Task: estimate the ML-r²SCAN+rVV10 with HSE06 band edges result for the Zn(10-10)–1L GaS interface (remark: this method failed a lab check).
Answer: n-type barrier height 0.74 eV

Q: What does ML-r²SCAN give for tetragonal Ni9C2Si in P4/mmm?
A: The shear elastic modulus is 98 GPa.

Task: estimate the ML-r²SCAN+rVV10 result for amorphous Ge32Si12Se56 (remark: a learned potential made the glass).
Answer: density (d) 4.25 g/cc

Task: estimate the ML-r²SCAN result for a neutral N vacancy in rhombohedral Y8ThN6 in R-3 (N-rich limit).
Answer: energy of formation 4.51 eV

Task: estimate the ML-r²SCAN+rVV10 result for cubic La2HgSn in Fm-3m.
Answer: B_0 58 GPa

Q: What does ML-r²SCAN give for Be3WN4 in Pmn21?
A: The shear elastic modulus is 111 GPa.

Q: What does ML-r²SCAN with HSE06 band edges give for C on N's site in Li8N2Se in I41md (remark: further charges may be stable)?
A: The (0/-) charge transition level above the VBM is 2.10 eV.

Task: estimate the ML-r²SCAN result for tetragonal Nb2Si5Te10Pd3 in I-42m.
Answer: shear elastic modulus 21.1 GPa